Properties predicted by machine learning for known or invented materials (not first-principles results):

| crystal | symmetry | functional | predicted band gap [eV] |
|---|---|---|---|
| CdKCl₃ | P6₃/mmc, #194 | ML-HSE06 hybrid DFT | 4.93 |